Values estimated by a neural network for materials that may not exist:

[ML-r²SCAN] SmSbS3 [No. 33]: electron effective mass = 0.88 electron masses
[an ML model of a dielectric-dependent hybrid+SOC] Ba0.5Sr0.5HfO3/BaSnO3 on SrHfO3(001) (remark: this method failed a lab check): hole barrier from the first layer into the second = 0.05 eV
[ML-r²SCAN+rVV10] DyYO3 [No. 62], (100) facet: surface energy = 1.47 J/m²
[ML-r²SCAN+rVV10 with HSE06 band edges] P63/mmc ZrNi3(10-10) on Cmc21 Mg2PN3(100) (remark: this method failed a lab check): electron barrier = 3.00 eV
[ML-r²SCAN] Y2B3P2 [No. 65], neutral missing B atom, at the B-rich extreme: formation energy = 1.46 eV
[ML-r²SCAN+rVV10] C18H12F4At2O2 [No. 2]: estimated band gap = 2.66 eV
[ML-r²SCAN+U] Mg30NiCrO32 [No. 123]: hole mass = 18.8 m_e
[ML-r²SCAN+rVV10 with HSE06 band edges] Pt2B(0001) contact on CdCN2(01-12) (remark: this method failed a lab check): electron barrier = 2.20 eV
[ML-r²SCAN] RuRh4Pt4 [No. 139]: plasma frequency = 6.51 eV
[ML-r²SCAN] In6Cu6Mo3O17 [P1] (remark: without LO-TO splitting): highest zone-center phonon = 765 cm⁻¹
[ML-GGA-PBEsol] La2Ga [No. 194], (11-24) facet: work function = 3.02 eV
[ML-r²SCAN with HSE06 band edges] cubic zirconium tungstate [No. 198], interstitial H (remark: further charges may be stable): transition level above valence band (+1/0) = 3.98 eV
[ML-r²SCAN] YMg2Ag2 [No. 139]: shear modulus = 17.6 GPa
[ML-HSE] magnesium diselenite [No. 60], substitutional Al on the Mg site (remark: further charges may be stable): transition level above valence band (+1/0) = 2.85 eV
[ML-r²SCAN] Ba3In3Pt3O4F19 [P21/c]: hole mass = 12.2 m_e
[ML-r²SCAN with HSE06's shift] a-La2O3-MgO-SiO2 (39.1 mol% MgO and 15.9 mol% SiO2, balance La2O3) (remark: a learned potential made the glass; this method failed a lab check): estimated Tauc gap = 5.21 eV